Machine-learning estimates, not calculations

magnesium monoxide, Bᵢ diffusion, q=+1 by surrogate hybrid DFT (HSE06) → migration barrier 1.71 eV
MoS2 [P63/mmc], Cl migration by the interstitial mechanism, bulk 2H, charge -1 by estimated DFT (r2SCAN) → migration barrier 0.98 eV
zinc telluride, Beᵢ diffusion, q=+2 by estimated DFT (r2SCAN) → migration barrier 0.52 eV
germanium(IV) oxide [P3₁21], Cᵢ diffusion, α-quartz, q=0 by ML-estimated DFT (r2SCAN) → migration barrier 2.25 eV
yttrium aluminium garnet [Ia-3d], diffusion of the Te_O-V_O complex, garnet, q=0 by estimated DFT (r2SCAN) → migration barrier 4 eV
germanium, diffusion of the Te_Ge-V_Ge complex, q=0 by ML-estimated hybrid DFT (HSE06) → migration barrier 1.24 eV
ZnSe [F-43m], Co migration by the interstitial mechanism, zinc-blende, charge +2 by ML-estimated DFT (r2SCAN) → migration barrier 0.43 eV
disilicon dinitride oxide [Cmc2₁], Beᵢ diffusion, orthorhombic, q=0 by estimated hybrid DFT (HSE06) → migration barrier 1.27 eV
titanium(IV) carbide [Fm-3m], diffusion of the Pd_Ti-V_Ti complex, rock-salt by estimated DFT (r2SCAN) → migration barrier 4.92 eV
hafnium(IV) oxide [P2₁/c], diffusion of the N_O-V_O complex, monoclinic, q=+1 by ML-predicted DFT (r2SCAN) → migration barrier 2.25 eV
BAs [F-43m], K migration by the vacancy mechanism, zinc-blende, on B's site, paired with a vacancy of B, charge -1 by surrogate DFT (r2SCAN) → migration barrier 3.48 eV
diindium trioxide [Ia-3], Brᵢ diffusion, bixbyite, q=+3 by estimated DFT (r2SCAN) → migration barrier 1.5 eV
zirconium(IV) oxide [P4₂/nmc], diffusion of the Al_Zr-V_Zr complex, tetragonal, q=-5 by surrogate DFT (r2SCAN) → migration barrier 2.67 eV
Ni [Fm-3m], As migration by the vacancy mechanism, fcc, on Ni's site, paired with a vacancy of Ni by ML-estimated DFT (r2SCAN) → migration barrier 1.23 eV
tantalum(IV) carbide [Fm-3m], diffusion of the Br_Ta-V_Ta complex, rock-salt by ML-DFT (r2SCAN) → migration barrier 4.48 eV
tin(II) oxide [P4/nmm], diffusion of the As_O-V_O complex, tetragonal, q=-1 by estimated DFT (r2SCAN) → migration barrier 2.2 eV